Estimates for ideal, clean interfaces

crystal; method; remark; work of separation [J m-2]
Ni₃N (0001)/HfGeTe₄ (010); ML-predicted r2SCAN+rVV10; this method failed a lab check: work of separation; 1.47